Learned estimates of DFT results (not calculations).

With ML-r2SCAN+U and HSE06, we obtain for AgMo(PO₄)F₂ [P2₁2₁2₁] an IR intensity summed over all modes of 6739 km/mol.

With ML-r2SCAN+rVV10 and r2SCAN, we obtain for Ba3Ca3Fe2Te8 [P21/c] an IR intensity summed over all modes of 2534 km/mol.